Values estimated by a neural network for possibly hypothetical materials (not calculations):

Calculations on a LaTi gate electrode on a-SiO₂ with ML-DFT-r2SCAN (remark: a learned potential made the glass; this method failed a lab check) yield an effective work function of 3.08 eV.

With ML-DFT-r2SCAN, we obtain for LuAu on amorphous Al2O3 with 4.5 O/nm² between them (remark: a learned potential made the glass; this method failed a lab check) an effective work function of 3.73 eV.

Calculations on a Fe₃W gate electrode on a-HfO₂ with ML-DFT-r2SCAN (remark: a learned potential made the glass; this method failed a lab check) yield an effective work function of 4.10 eV.

With ML-DFT-r2SCAN, we obtain for a crystalline Ti₃Al gate electrode on a-Al₂O₃ (remark: a learned potential made the glass; this method failed a lab check) an effective work function of 3.74 eV.

With ML-DFT-r2SCAN, we obtain for a crystalline Cu₃Sn gate electrode on a-Al₂O₃, with 4.5 O/nm² at the interface (remark: a learned potential made the glass; this method failed a lab check) an effective work function of 5.45 eV.

Calculations on a Ta₃Mo gate electrode on a-Al₂O₃, with 2 O/nm² at the interface with ML-DFT-r2SCAN (remark: a learned potential made the glass; this method failed a lab check) yield an effective work function of 4.01 eV.

Calculations on a crystalline NbVC₂ gate electrode on a-Al₂O₃, with 7 O/nm² at the interface with ML-DFT-r2SCAN (remark: a learned potential made the glass; this method failed a lab check) yield an effective work function of 4.70 eV.

With ML-DFT-r2SCAN, we obtain for largely disordered CaZr on amorphous ZrO2 with 7 O/nm² between them (remark: a learned potential made the glass; this method failed a lab check) an effective work function of 3.49 eV.

Calculations on a largely disordered MgSr gate electrode on a-ZrO₂ with ML-DFT-r2SCAN (remark: a learned potential made the glass; this method failed a lab check) yield an effective work function of 3.45 eV.

With ML-DFT-r2SCAN, we obtain for a La₃Lu gate electrode on a-SiO₂ (remark: a learned potential made the glass; this method failed a lab check) an effective work function of 3.18 eV.

Calculations on Ti3Ta on amorphous SiO2 with ML-DFT-r2SCAN (remark: a learned potential made the glass; this method failed a lab check) yield an effective work function of 3.81 eV.

Calculations on a crystalline Ti₃Mo gate electrode on a-Al₂O₃, with 7 O/nm² at the interface with ML-DFT-r2SCAN (remark: a learned potential made the glass; this method failed a lab check) yield an effective work function of 3.65 eV.

With ML-DFT-r2SCAN, we obtain for crystalline AgV on amorphous ZrO2 (remark: a learned potential made the glass; this method failed a lab check) an effective work function of 3.81 eV.

Calculations on a TiSi gate electrode on a-HfO₂ with ML-DFT-r2SCAN (remark: a learned potential made the glass; this method failed a lab check) yield an effective work function of 3.72 eV.

Calculations on a crystalline Ta₃TiN₄ gate electrode on a-Al₂O₃, with 4.5 O/nm² at the interface with ML-DFT-r2SCAN (remark: a learned potential made the glass; this method failed a lab check) yield an effective work function of 4.91 eV.

Calculations on a BiSc gate electrode on a-HfO₂, with 7 O/nm² at the interface with ML-DFT-r2SCAN (remark: a learned potential made the glass; this method failed a lab check) yield an effective work function of 3.86 eV.